Values estimated by a neural network for real and hypothetical materials

1. orthorhombic Ti6InSiB14Mo2 (space group Imm2): ML-DFT (r2SCAN) states at the Fermi level 0.23 per eV per atom
2. orthorhombic ordered Ba0.5Ca0.5Zn5Au6 (space group Imm2): ML-DFT (r2SCAN) states at the Fermi level 0.30 per eV per atom
3. tetragonal Te5Sn3 (space group I-4m2): ML-DFT (r2SCAN) states at the Fermi level 0.38 per eV per atom
4. tetragonal Ga3PdSc2 (space group P42/mmc): ML-DFT (r2SCAN) states at the Fermi level 0.49 per eV per atom